formula  symmetry  theory  remark  log moment slope with log volume
Zn6Mn2Nd5  R-3m  ML-r²SCAN  4f moments left out  0.56
MgFe2Mo3O9  P-3m1  ML-r2SCAN+U  -  0.25